Estimates, from a fitted model

Each compound, then its ML-estimated shear modulus μ [GPa]
Zn3PbF10: 31.6
Ti2SnSi (P63/mmc): 63
CoBiSC8O8: 11.5
Zr0.96Hf0.04C0.94: 168
ScAuC: 67
Y2ScSb3: 39.8
Y2PbAl1.25Ga0.75O7: 60
ScGe3: 52